# Approximate values from a learned model for materials that may not exist

Si1−xGex (x = 0.71875)/Ge1−xSnx (x = 0.0625) heterostructure on In0.175Ga0.825As(001) by ML-HSE06 + spin-orbit coupling (remark: this method failed a lab check) → electron barrier from the first layer into the second layer 0.00 eV